formula & space group & theory & cohesive energy with spin-orbit coupling [eV/atom] \\
\hline
Te2H16S3NCl12 & Fm-3m & ML-r2SCAN+rVV10 & 2.7 \\
MnCl2(TeCl3) & #9 & ML-r2SCAN & 2.6 \\
MnNb7 & #225 & ML-r2SCAN & 5.9 \\
Y6Zn3SbIr10Ru & #65 & ML-r2SCAN & 5.5 \\
Sr2N3PtSb4 & #115 & ML-r2SCAN & 3.7 \\
Nb6NiRu5 & #12 & ML-r2SCAN & 6.4 \\
Sc6Ni2Ag & Immm & ML-r2SCAN & 4.3 \\
CaIn2P2 & #166 & ML-r2SCAN+rVV10 & 3.6 \\
IrGeS3 & #11 & ML-r2SCAN+rVV10 & 4.3 \\
Sn2PtAl3 & #194 & ML-r2SCAN & 4.0 \\
ordered Cs0.5Rb1.5AgPb & #6 & ML-r2SCAN & 1.9 \\
Sr3Au2P2 & #12 & ML-r2SCAN & 3.7 \\
LaAl2 & Fd-3m & ML-r2SCAN & 4.3 \\
La2Pd2Zn3 & #12 & ML-r2SCAN & 3.5 \\
Ba2SrAlC & #139 & ML-r2SCAN+rVV10 & 3.6 \\
V2Pd9In & #123 & ML-r2SCAN & 4.4 \\
Sb3C4 & #12 & ML-r2SCAN+rVV10 & 5.2 \\
Zr4InC2Se & #187 & ML-r2SCAN & 6.4 \\
Ba3Cu2Sc2O5S2 & #139 & ML-r2SCAN & 5.7 \\
Pt2RhGa & P4/mmm & ML-r2SCAN & 5.0 \\
Y5Te3Ge & P63/mcm & ML-r2SCAN & 4.7 \\
Y5Ag7Ru2Rh4 & #189 & ML-r2SCAN & 4.5 \\
Ba5PdAg2 & #15 & ML-r2SCAN & 2.8 \\
Pb5As2S8 & P-3m1 & ML-r2SCAN+rVV10 & 3.1 \\
Sr2PdPt4Nb3 & #115 & ML-r2SCAN & 5.4 \\
Ca2PtTi3 & #8 & ML-r2SCAN & 4.2 \\
FeNb2Te6 & #38 & ML-r2SCAN+rVV10 & 3.9 \\
Cs2KSnBr6 & #87 & ML-r2SCAN+rVV10 & 2.9 \\
KIrTeS6 & #149 & ML-r2SCAN & 3.3 \\
Ga4Ni4Ge4Ir3 & #65 & ML-r2SCAN & 4.5 \\
BeGeSb2 & #122 & ML-r2SCAN+rVV10 & 3.3 \\
Co7Ni9 & #221 & ML-r2SCAN & 4.6 \\